Throughout this document, values are a machine-learned model's estimates of what the named functional would produce, not calculations or measurements. Some random noise has been added.

For the Pb(001)/NiSi(111) junction incorporating 1.1e15 atoms/cm² of boron (remark: this method has passed no lab check, and failed one on pairs that react), surrogate r2SCAN+rVV10 gives the work of separation as 1.0 J m⁻².
The surrogate hybrid DFT (HSE06) functional places the pairing energy for neutral pair from neutral constituents (isolated defects minus complex) for a substitutional scandium impurity at the zinc site neighboring the platinum interstitial in B4 zinc oxide at about 1.0 eV.
Method: surrogate DFT (r2SCAN); property: segregation energy (energy change on moving the dopant from inside the semiconductor to its most stable interface site); structure: the hydrogen interstitial at the junction of PtGe and Si(111) (remark: an idealized interface); value: about -0.76 eV.
The relaxed work of adhesion that surrogate r2SCAN+rVV10 assigns to a layer of Ag(111) on a substrate of α-cristobalite-structured SiO2(101) with hydrogen at 1/3 monolayer coverage sandwiched between them (remark: this method failed a lab check: a work of adhesion's change between two substrates) is 0.3 J m⁻².
The entry for the Pb(111)/Ti-terminated Ti2AlC(0001) stack with 1.1e15 chlorine atoms per square centimetre between the layers (remark: this method has passed no lab check, and failed one on pairs that react) records the surrogate r2SCAN+rVV10 work of separation (relaxed, with the impurity staying on whichever surface gives the lower energy) as 0.60 J m⁻².
Density functional theory with surrogate hybrid DFT (HSE06) puts the association energy (> 0 is attractive) for neutral defects for a silicon-on-nitrogen substitution adjacent to ruthenium at an interstitial site in zincblende boron nitride at 4.3 eV.
Turning to a substitutional nitrogen atom at the interface between Os (hcp) and Si(100) (remark: an idealized interface), the surrogate DFT (r2SCAN) segregation energy per dopant atom amounts to -2.04 eV.
System: the defect in silicon-I made by adding an extra nickel atom between lattice sites to the Bi2V cluster (remark: all defects neutral); functional: surrogate hybrid DFT (HSE06); interstitial-to-cluster binding energy: about 1.97 eV.
[surrogate DFT (r2SCAN)] The bulk-to-interface transfer energy (dopant energy at the best interface site minus that in the semiconductor) for one aluminum atom in place of a host Ge atom at an interface site in the Ni3Ge/Ge(100) stack (remark: an idealized interface) is -0.98 eV.
Within the surrogate DFT (r2SCAN) approximation, the work of separation after relaxation for an overlayer of Ag(001) on polar orthorhombic hafnia-structured ZrO2(100) with 2/3 ML of carbon at the buried interface (remark: not checked against measurements) takes the value 0.0 J m⁻².
The surrogate DFT (r2SCAN) data give the relaxed work of adhesion for the W(110)/LaPO4(010) interface after the addition of 9.3e14 atoms/cm² of nitrogen (remark: not checked against measurements) as about 0.6 J m⁻².
The surrogate DFT (r2SCAN) functional places the work of separation for Cd(0001) on B-terminated HfB2(0001) with nitrogen at a coverage of 1/3 ML trapped beneath the film (remark: not checked against measurements) at 0.78 J m⁻².
For interstitial nitrogen located at the Ge(110)/La boundary (remark: an idealized interface), the dopant segregation energy (positive if the dopant prefers the semiconductor interior to every interface site) expected from surrogate DFT (r2SCAN) is about -2.7 eV.
